# Surrogate-model predictions

Formula, Space group, Functional, Longitudinal piezoelectric g constant maximised over direction [mV m/N]
Al7In2P3N6, P6322, ML-r²SCAN+rVV10 and r²SCAN, 17